These calculated values have been blurred a little, so none is exact.

[approximate r2SCAN meta-GGA] The activation energy of diffusion for vacancy-assisted diffusion of substitutional Mo on Ir sites in Ir (Fm-3m, fcc) is about 4.9 eV.
Using approximate r2SCAN meta-GGA, we find that the activation energy of diffusion for vacancy-assisted diffusion of substitutional Si on Co sites in Co (P6_3/mmc, hcp) is about 2.61 eV.
In the approximate r2SCAN meta-GGA description of vacancy-assisted diffusion of substitutional Au on Al sites in Al (Fm-3m, fcc), the activation energy of diffusion is about 1.44 eV.
Note that the approximate r2SCAN meta-GGA activation energy of diffusion for vacancy-assisted diffusion of substitutional Ru on Al sites in Al (Fm-3m, fcc) is 2.76 eV.
Method: approximate r2SCAN meta-GGA; property: activation energy of diffusion; structure: Al migration by the vacancy mechanism in Mo (Im-3m, bcc, on Mo's site, paired with a vacancy of Mo); value: 4.40 eV.
With approximate r2SCAN meta-GGA, the activation energy of diffusion for vacancy-assisted diffusion of substitutional Cu on Ni sites in Ni (Fm-3m, fcc) is about 2.94 eV.
Note that the approximate r2SCAN meta-GGA activation energy of diffusion for Sn migration by the vacancy mechanism in Ni (Fm-3m, fcc, on Ni's site, paired with a vacancy of Ni) is about 2.06 eV.
With the approximate r2SCAN meta-GGA functional, the activation energy of diffusion for vacancy-assisted diffusion of substitutional Ti on Co sites in Co (P6_3/mmc, hcp) works out to 2.1 eV.
The approximate r2SCAN meta-GGA value of the activation energy of diffusion for vacancy-assisted diffusion of substitutional Ti on Nb sites in Nb (Im-3m, bcc) is about 3.20 eV.
Result for Nb migration by the vacancy mechanism in Ag (Fm-3m, fcc, on Ag's site, paired with a vacancy of Ag), approximate r2SCAN meta-GGA level, activation energy of diffusion: 1.8 eV.
The table lists the approximate r2SCAN meta-GGA activation energy of diffusion for Ge migration by the vacancy mechanism in Au (Fm-3m, fcc, on Au's site, paired with a vacancy of Au) as about 0.8 eV.
As for vacancy-assisted diffusion of substitutional Si on Ta sites in Ta (Im-3m, bcc), the activation energy of diffusion with approximate r2SCAN meta-GGA comes out at 3.28 eV.
